Crystal & Space group & System & Method & Remark & Result \\
\hline
Ga2Rh6Sb & C2/m & (001) surface & ML-RPBE & - & CO adsorption energy using the revised PBE functional of Hammer, Hansen and Nørskov -1.7 eV \\
P6$_{3}$/mmc RhTe (10-10) on a Pm-3m BaZrO$_{3}$ (100) substrate & - & - & ML-r2SCAN+rVV10 with HSE06 band edges & this method failed a lab check & n-SBH 2.9 eV \\